amorphous Si92Mg8 oxynitride with 18% N by ML-r2SCAN (remark: a learned potential made the glass) => form. energy -2.51 eV atom⁻¹
amorphous As24Al8Te59Se9 by ML-r²SCAN+D3 (remark: a learned potential made the glass) => form. energy 0.00 eV atom⁻¹
amorphous Ta–Al–O–N (23.6 at.% Ta, 7.9 at.% Al, 63.7 at.% O and 4.8 at.% N) by ML-r2SCAN (remark: a learned potential made the glass) => form. energy -2.79 eV atom⁻¹
amorphous As76Sc15Al9 oxynitride with 9% N by ML-r2SCAN (remark: a learned potential made the glass) => form. energy -2.07 eV atom⁻¹
amorphous Si11Te6S83 by ML-r²SCAN+D3 (remark: a learned potential made the glass) => form. energy -0.16 eV atom⁻¹
amorphous GaGeSiSeS (atomic ratio Ga:Ge:Si:Se:S = 22:11:8:34:25) by ML-r²SCAN+D3 (remark: a learned potential made the glass) => form. energy -0.49 eV atom⁻¹
amorphous SiSbTeSe (atomic ratio Si:Sb:Te:Se = 6:8:11:75) by ML-r²SCAN+D3 (remark: a learned potential made the glass) => form. energy -0.03 eV atom⁻¹
amorphous As24Ge41S20Se15 by ML-r²SCAN+D3 (remark: a learned potential made the glass) => form. energy -0.05 eV atom⁻¹
a-Si17Sb18S65 by ML-r²SCAN+D3 (remark: a learned potential made the glass) => form. energy -0.43 eV atom⁻¹
amorphous Ti–Si–Mg–Sc–O (17.7 at.% Ti, 7.6 at.% Si, 5.8 at.% Mg, 5.1 at.% Sc and 63.9 at.% O) by ML-r2SCAN (remark: a learned potential made the glass) => form. energy -3.04 eV atom⁻¹
amorphous GeTeS (atomic ratio Ge:Te:S = 37:8:55) by ML-r²SCAN+D3 (remark: a learned potential made the glass) => form. energy -0.22 eV atom⁻¹
amorphous Si–Ta–Al–O (20.7 at.% Si, 8.7 at.% Ta, 2.9 at.% Al and 67.6 at.% O) by ML-r2SCAN (remark: a learned potential made the glass) => form. energy -2.93 eV atom⁻¹
amorphous Si–Sc–Mg–O–N (31.4 at.% Si, 4.1 at.% Sc, 1.9 at.% Mg, 46.4 at.% O and 16.3 at.% N) by ML-r2SCAN (remark: a learned potential made the glass) => form. energy -2.43 eV atom⁻¹
amorphous Si–La–Ta–O (25.6 at.% Si, 5.1 at.% La, 3 at.% Ta and 66.3 at.% O) by ML-r2SCAN (remark: a learned potential made the glass) => form. energy -3.04 eV atom⁻¹
amorphous Ga27Se73 by ML-r²SCAN+D3 (remark: a learned potential made the glass) => form. energy -0.33 eV atom⁻¹
amorphous Si57Al43 oxide by ML-r2SCAN (remark: a learned potential made the glass) => form. energy -2.97 eV atom⁻¹
amorphous GeAsTe (atomic ratio Ge:As:Te = 27:15:58) by ML-r²SCAN+D3 (remark: a learned potential made the glass) => form. energy 0.08 eV atom⁻¹
amorphous Mg–Si–Bi–O–N (21 at.% Mg, 20.6 at.% Si, 1.3 at.% Bi, 42.8 at.% O and 14.3 at.% N) by ML-r2SCAN (remark: a learned potential made the glass) => form. energy -2.39 eV atom⁻¹
amorphous Si–Ge–Al–O–N (21.5 at.% Si, 9.2 at.% Ge, 7.7 at.% Al, 38.8 at.% O and 22.8 at.% N) by ML-r2SCAN (remark: a learned potential made the glass) => form. energy -2.04 eV atom⁻¹
amorphous AsSeS (atomic ratio As:Se:S = 24:44:32) by ML-r²SCAN+D3 (remark: a learned potential made the glass) => form. energy 0.02 eV atom⁻¹
amorphous Ti–Sc–Ta–O (18.4 at.% Ti, 14.9 at.% Sc, 2.1 at.% Ta and 64.5 at.% O) by ML-r2SCAN (remark: a learned potential made the glass) => form. energy -3.04 eV atom⁻¹
amorphous Ge89Ti11 oxide by ML-r2SCAN (remark: a learned potential made the glass) => form. energy -2.19 eV atom⁻¹
amorphous GaGeAsS (atomic ratio Ga:Ge:As:S = 15:23:25:37) by ML-r²SCAN+D3 (remark: a learned potential made the glass) => form. energy -0.23 eV atom⁻¹
amorphous SiS (atomic ratio Si:S = 13:87) by ML-r²SCAN+D3 (remark: a learned potential made the glass) => form. energy -0.21 eV atom⁻¹
amorphous GeAsTe (atomic ratio Ge:As:Te = 14:14:72) by ML-r²SCAN+D3 (remark: a learned potential made the glass) => form. energy 0.09 eV atom⁻¹
amorphous Si–Mg–Sc–O (29.1 at.% Si, 4.6 at.% Mg, 1.4 at.% Sc and 64.9 at.% O) by ML-r2SCAN (remark: a learned potential made the glass) => form. energy -2.93 eV atom⁻¹
amorphous As55Sb6Ga39 by ML-r²SCAN+D3 (remark: a learned potential made the glass) => form. energy -0.33 eV atom⁻¹
amorphous Sb32Ge15Se32S21 by ML-r²SCAN+D3 (remark: a learned potential made the glass) => form. energy -0.15 eV atom⁻¹
amorphous GaSbTe (atomic ratio Ga:Sb:Te = 30:37:33) by ML-r²SCAN+D3 (remark: a learned potential made the glass) => form. energy -0.14 eV atom⁻¹
amorphous GaSbTeSe (atomic ratio Ga:Sb:Te:Se = 15:15:39:31) by ML-r²SCAN+D3 (remark: a learned potential made the glass) => form. energy -0.19 eV atom⁻¹
amorphous Si45Se55 by ML-r²SCAN+D3 (remark: a learned potential made the glass) => form. energy -0.30 eV atom⁻¹
amorphous Si–Al–Sr–O (24.2 at.% Si, 6.9 at.% Al, 5.1 at.% Sr and 63.8 at.% O) by ML-r2SCAN (remark: a learned potential made the glass) => form. energy -3.03 eV atom⁻¹